Estimated by a model fitted to DFT

* Bi3Se4(0001) (R-3m) on a Ta(110) (Im-3m) substrate: ML-r2SCAN+rVV10 work of separation 3.35 J/m²